## PdSe₂ (P3̄m1)
ML-r2SCAN+rVV10 results
shear modulus G: 29 GPa

## InAgSe₂ (I4̄2d)
ML-r2SCAN+rVV10 results
mean linear CTE at 300 K: 4 ppm/K

## N₂H₈ReCl₆ (Pbam)
ML-r2SCAN+rVV10 results
effective hole mass: 7 mₑ

## CdIn2SiN4 (I-42m), (102) surface
ML-r2SCAN meta-GGA results
IP: 5.2 eV

## AgMgGaSe3 (I-42d), (110) surface
ML-r2SCAN+rVV10 results
E_surf: 0.5 J/m^2

## BaSiTeO₆ (P3̄1c)
ML-PBE0 results
high-frequency dielectric constant: 3.0

## NiSb₂ (P6₃/mmc)
ML-r2SCAN meta-GGA results
shear modulus G: 33 GPa

## Nb₃Ga on a diamond(001) substrate
ML-r2SCAN with HSE06 band edges results
remark: this method failed a lab check
electron injection barrier: 3.9 eV

## Si₂In₂O₅ (P3̄m1)
ML-r2SCAN+rVV10 results
heat of formation: -2.3 eV atom⁻¹

## AlGa₂Ca (Pnma)
ML-r2SCAN meta-GGA results
plasma energy ħω_p: 3.4 eV

## Sn₃₁Ge₂₃Sb₁₅Te₃₁ glass
ML-r2SCAN+rVV10 results
remark: a learned potential made the glass
density: 5.9 g cm⁻³

## CoSi(100)/TiO₂(110) (P4₂/mnm)
ML-r2SCAN+rVV10 with HSE06 band edges results
remark: this method failed a lab check
electron injection barrier: 0.5 eV

## Mn₃Tm₂Ca₄O₉ (P3̄m1), (0001) surface plane
ML-r2SCAN meta-GGA results
E_surf: 1.1 J/m^2

## VMg₂S₃ (C2/c)
ML-r2SCAN+rVV10 results
heat of formation: -1.5 eV atom⁻¹

## Ni₃Ge on an AlP(001) substrate
ML-r2SCAN meta-GGA results
γ_int: 1.0 J/m^2

## Ti₆Ta (Cmcm)
ML-r2SCAN meta-GGA results
heat of formation: 0.1 eV atom⁻¹